Approximate values from a learned model (not calculations).

Formula & Symmetry & Theory & Result \\
\hline
Zr4AgSeS6 & R-3c, #167 & ML-DFT (r2SCAN) & unscreened plasma energy (minimum over polarisation directions) 1.04 eV \\
Sr2Ca2YTe3S4 & Cmmm, #65 & ML-r2SCAN+rVV10 & imaginary part of the dielectric constant due to interband transitions at 0.75 eV 0.71 \\
Ra2FeInO5 & Imma & ML-DFT (r2SCAN) & width of the magnon spectrum 91 meV \\
Ti6Si6Bi2PSe3 & Cm & ML-DFT (r2SCAN) & tensile modulus 141 GPa \\